{"compound": "Mg3Al10ZnPt3Rh", "space_group": "P3m1", "method": "ML-DFT-r2SCAN", "estimated band gap [eV]": 0.00}
{"compound": "RbBi4Se7", "space_group": "C2/m", "system": "migration of the Bi interstitial, ion charge: 2, path: the easiest", "method": "ML-HSE06 on a learned potential's paths", "migration barrier [eV]": 0.74}
{"compound": "PrV2Ag20", "space_group": "P-6", "method": "ML-DFT-r2SCAN", "remark": "4f levels left out", "estimated band gap [eV]": 0.00}
{"compound": "P2/c ScTaO4(110) on P21/m HfS3(001)", "method": "ML-r2SCAN+rVV10", "remark": "this method failed a lab check", "work of separation [J/m²]": 0.33}
{"compound": "1L BiOCl/Cu(100)", "method": "ML-r2SCAN+rVV10 with HSE06 band edges", "remark": "this method failed a lab check", "electron barrier [eV]": -0.37}
{"compound": "a-Ti22.7La12.8O64.5", "method": "ML-r2SCAN+rVV10", "remark": "a learned potential made the glass", "density [g/cm³]": 4.95}
{"compound": "junction between InxAl1−xP (x = 0.3125) and ZnSe on GaAs(110)", "method": "ML-HSE06 + SOC", "remark": "this method failed a lab check", "hole barrier from the first layer into the second [eV]": 0.23}
{"compound": "MnPdZn2", "space_group": "Fm-3m", "system": "(110) surface", "method": "ML-DFT-r2SCAN", "work function [eV]": 4.57}
{"compound": "CsK2Re3Ag3Cl18", "space_group": "P-31c", "method": "ML-r2SCAN+rVV10", "hole mass [m_e]": 6.0}
{"compound": "Hg(C5H3N6)2·2H2O", "space_group": "P21/c", "method": "ML-r2SCAN+rVV10", "formation energy [eV/atom]": 0.03}
{"compound": "junction between β-Al0.25In0.25Ga1.5O3 and β-(AlxGa1−x)2O3 (x = 0.25) on β-Al0.75Ga1.25O3(001)", "method": "an ML model of a dielectric-dependent hybrid + SOC", "remark": "this method failed a lab check", "hole barrier from the first layer into the second [eV]": 0.04}
{"compound": "amorphous Si74Al26 oxynitride with 50% N", "method": "ML-r2SCAN+rVV10", "remark": "a learned potential made the glass", "density [g/cm³]": 2.86}
{"compound": "Ga35MgN36", "space_group": "P3m1", "system": "(01-12) surface", "method": "ML-DFT-r2SCAN", "surface energy [J/m2]": 1.82}
{"compound": "Ti2BeZnFe4Si4", "space_group": "P-42m", "method": "ML-DFT-r2SCAN", "bulk modulus [GPa]": 147}
{"compound": "KTaO3(110) with a TiN(001) overlayer", "method": "ML-r2SCAN+rVV10 with HSE06 band edges", "electron barrier [eV]": -0.65}
{"compound": "R-3c AlF3(0001) on I4/mcm TlInTe2(100)", "method": "ML-r2SCAN+rVV10 with HSE06 band edges", "valence offset (film less substrate) [eV]": -6.66}
{"compound": "Ba2Se", "space_group": "P-3m1", "method": "ML-r2SCAN+rVV10", "estimated band gap [eV]": 0.00}
{"compound": "Ba2SrMgS4", "space_group": "P2/m", "method": "ML-r2SCAN+rVV10", "mean electron effective mass [m_e]": 0.50}
{"compound": "a-Ge24.5Pb13.2O62.3", "method": "ML-r2SCAN+rVV10", "remark": "a learned potential made the glass", "Young's modulus [GPa]": 41.1}
{"compound": "Ti2NiIr2AuAl2", "space_group": "P-4m2", "method": "ML-DFT-r2SCAN", "plasma frequency [eV]": 3.62}
{"compound": "Mg5CoAg4", "space_group": "P4/mmm", "method": "ML-DFT-r2SCAN", "shear modulus [GPa]": 34.6}
{"compound": "Te2CSeN2", "space_group": "Fm-3m", "system": "(210) surface", "method": "ML-DFT-r2SCAN", "surface energy [J/m2]": 0.04}
{"compound": "bilayer TiTeSe", "method": "ML-r2SCAN+rVV10", "remark": "this method failed a lab check", "work of separation [J/m²]": 0.331}
{"compound": "FePd6Sb", "space_group": "P4/mmm", "method": "ML-DFT-r2SCAN", "plasma frequency [eV]": 2.69}
{"compound": "CoSn2 on AlN(000-1)", "method": "ML-r2SCAN with HSE06 band edges", "remark": "this method failed a lab check", "electron barrier [eV]": 3.33}
{"compound": "junction between InxAl1−xP (x = 0.8125) and CdS on In0.5Al0.5P(001)", "method": "ML-HSE06 + SOC", "remark": "this method failed a lab check", "hole barrier from the first layer into the second [eV]": 0.84}
{"compound": "C4H20PtN2O10S2", "space_group": "P-1", "method": "ML-r2SCAN+U+rVV10 and HSE06", "electronic permittivity": 2.53}
{"compound": "GaAs0.8125Sb0.1875/In0.1875Al0.1875Ga0.625As on InP(001)", "method": "ML-HSE06 + SOC", "remark": "this method failed a lab check", "electron barrier from the first layer into the second [eV]": 0.07}
{"compound": "a-Si25.9Sr12.2Al1.2O50.4N10.3", "method": "an ML model of a learned potential", "density [g/cm³]": 3.19}
{"compound": "K3CsTh2O6", "space_group": "P1", "method": "ML-DFT-r2SCAN", "mean electron effective mass [m_e]": 0.57}
{"compound": "IrSn2 on 3C-SiC(001)", "method": "ML-DFT-r2SCAN", "interface energy [J/m²]": 1.51}
{"compound": "TbV4B", "space_group": "P6/mmm", "method": "ML-DFT-r2SCAN", "plasma frequency [eV]": 2.62}